compound & space group & functional & predicted least direct gap [eV] \\
\hline
Bi4Se3S3 & R3m & ML-HSE06 & 0.97 \\
TiO(SeO3) & P-1 & ML-HSE06 & 4.01 \\
Tl2NpTi3O12 & R-3m & ML-r2SCAN+U & 1.87 \\
SrSiS3 & Cmc21 & ML-HSE06 & 3.64 \\
Sn3TiS5 & C2/c & ML-r2SCAN+rVV10 & 0.49 \\
MgFe(TiO3)2 & R-3 & ML-r2SCAN+U & 2.05 \\
C12H8Ca2O6 & P21/c & ML-GW (G0W0 from r2SCAN) & 5.14 \\
Cu2Ca4Cd3P6 & Cmcm & ML-r2SCAN+rVV10 & 0.57 \\
cesium hexachloroniobate(V) & P3m1 & ML-HSE06 & 3.34 \\
C28H22Cd3O20P4 & P-1 & ML-r2SCAN+rVV10 & 3.60 \\
Ba3Mg5Co2F25 & C2/c & ML-HSE06 & 1.92 \\
CsAs2O5F & Pna2_1 & ML-HSE06 & 4.99 \\